Estimates from a network trained on simulations for materials that may not exist

Te–B–O–N glass (26.7 at.% Te, 13.1 at.% B, 34.3 at.% O and 25.9 at.% N) was studied in ML-r2SCAN+rVV10 (remark: a learned potential made the glass), where its dens. equals 4.59 g cm⁻³.

La–Ba–Sc–O glass (31.7 at.% La, 8.3 at.% Ba, 1.7 at.% Sc and 58.3 at.% O) was studied in ML-r2SCAN+rVV10 (remark: a learned potential made the glass), where its dens. equals 5.90 g cm⁻³.

Si–Ta–O glass (32.17 at.% Si, 1 at.% Ta and 66.83 at.% O) was studied in ML-r2SCAN+rVV10 (remark: a learned potential made the glass), where its dens. equals 2.36 g cm⁻³.

Ga–In–Sn–O glass (12.8 at.% Ga, 12.4 at.% In, 12.4 at.% Sn and 62.5 at.% O) was studied in ML-r2SCAN+rVV10 (remark: a learned potential made the glass), where its dens. equals 6.33 g cm⁻³.